Estimates for ideal, clean interfaces

formula	theory	remark	ideal work of separation [J/m2]
trigonal Ta2C(0001) on top of A15 Nb3Te(110)	ML-r2SCAN+rVV10	-	4.68
rhombohedral As(0001) on top of hexagonal Dy(0001)	ML-r2SCAN+rVV10	-	2.02
hcp Er(0001) on top of orthorhombic Ca2Sn(001)	ML-r2SCAN+rVV10	this method failed a lab check: work of separation	1.47
rhombohedral Fe2O3(0001) on top of cubic GeTe(111)	ML-r2SCAN+rVV10	-	1.16
P6/mmm TaB2(10-11) on P63/mmc BN(0001)	ML-r2SCAN+rVV10	this method failed a lab check: work of separation	0.35
Fm-3m Co2FeAl(110) on P4132 Nb3Al2C(110)	ML-r2SCAN+rVV10	-	3.56
hexagonal BaAg5(10-10) on top of trigonal Ho2O2Se(01-11)	ML-r2SCAN+rVV10	this method failed a lab check: work of separation	1.15
P63/mmc Mo2GaC(0001) on I4/mcm Hf2Ge(112)	ML-r2SCAN+rVV10	-	4.43
hexagonal Sr(10-10) on top of trigonal InSiTe3(0001)	ML-r2SCAN+rVV10	this method failed a lab check: work of separation	1.41
stannite Ag2ZnSnS4(001) on top of zinc-blende ZnTe(100)	ML-r2SCAN+rVV10	-	0.7
bcc Mo(110) on top of trigonal SrZn2P2(0001)	ML-r2SCAN+rVV10	this method failed a lab check: work of separation	2.52
half-Heusler NbFeSb(110) on top of tetragonal BaCu2O2(001)	ML-r2SCAN+rVV10	-	1.92
I4/mcm CuAl2(110) on Pm-3m Ni3Si(111)	ML-r2SCAN+rVV10	-	3.93
P21/m NbSe3(001) on Fm-3m Co2MnGa(110)	ML-r2SCAN+rVV10	-	1.66
film of Ni(001) on LaPO4(010)	ML-r2SCAN+rVV10	this method failed a lab check: a work of adhesion's change between two substrates	0.81
Td-WTe2(001) on top of cubic Ti2C(111)	ML-r2SCAN+rVV10	-	2.21